| crystal | symmetry | case | theory | phonon frequency at which cumulative κ_lat reaches 90% of the total [cm-1] |
|---|---|---|---|---|
| Co2LuO5 | P2_12_12 | at 300 K | ML-r2SCAN+U | 148 |
| Tl2ZnO2 | R3m | at 300 K | ML-r2SCAN+rVV10 | 147 |
| Nd2O2Se | P-3m1 | at 300 K | ML-r²SCAN | 133 |
| C2CdSiSe4 | Pmn2_1 | at 300 K | ML-r²SCAN | 93 |